{"formula": "AgLiGa2Se4", "sg": "#82", "xc": "ML-hybrid DFT (HSE06)", "predicted VBM–CBM gap [eV]": 2.23}
{"formula": "SrEr2O4", "sg": "#62", "xc": "an ML model of an optimally tuned hybrid with spin-orbit coupling", "remark": "4f levels left out", "predicted VBM–CBM gap [eV]": 6.31}
{"formula": "SbPb2AuI2Cl8", "sg": "#81", "xc": "ML-hybrid DFT (HSE06)", "predicted VBM–CBM gap [eV]": 2.17}
{"formula": "AlInMoPd2Pt2", "sg": "#166", "xc": "ML-hybrid DFT (HSE06)", "predicted VBM–CBM gap [eV]": 0.00}
{"formula": "PbGe2I6", "sg": "#162", "xc": "ML-hybrid DFT (HSE06)", "predicted VBM–CBM gap [eV]": 2.69}
{"formula": "C10H12CdN4O4", "sg": "#2", "xc": "ML-hybrid DFT (HSE06)", "predicted VBM–CBM gap [eV]": 4.82}
{"formula": "C14H19SrO2", "sg": "#4", "xc": "ML-hybrid DFT (HSE06)", "predicted VBM–CBM gap [eV]": 4.04}
{"formula": "CsPb26HSe26", "sg": "#225", "xc": "ML-hybrid DFT (HSE06)", "predicted VBM–CBM gap [eV]": 0.82}